Estimates from a network trained on simulations for known or invented materials:

When HfW2 on BP(110) is calculated with ML-r2SCAN with HSE06 band edges (remark: this method failed a lab check), the n-type Schottky barrier height is 1.1 eV.

When Ti2Pd3 on a c-BN(110) substrate is calculated with ML-r2SCAN with HSE06 band edges (remark: this method failed a lab check), the n-type Schottky barrier height is 3.1 eV.

We ran ML-r2SCAN with HSE06 band edges on Zr6FeAl2 on AlGaN2(000-1) (remark: this method failed a lab check) and found that its n-type Schottky barrier height is 1.4 eV.

When YAu on a CdTe(110) substrate is calculated with ML-r2SCAN with HSE06 band edges (remark: this method failed a lab check), the n-type Schottky barrier height is -0.1 eV.

We ran ML-r2SCAN with HSE06 band edges on ScPt on an AlN(000-1) substrate (remark: this method failed a lab check) and found that its n-type Schottky barrier height is 2.3 eV.

When LaSi on AlN(0001) is calculated with ML-r2SCAN with HSE06 band edges (remark: this method failed a lab check), the n-type Schottky barrier height is 2.0 eV.

We ran ML-r2SCAN with HSE06 band edges on TiTe on a GaAs(110) substrate (remark: this method failed a lab check) and found that its n-type Schottky barrier height is 0.6 eV.

When HfAl3 on an InAlP2(001) substrate is calculated with ML-r2SCAN with HSE06 band edges (remark: this method failed a lab check), the n-type Schottky barrier height is 0.9 eV.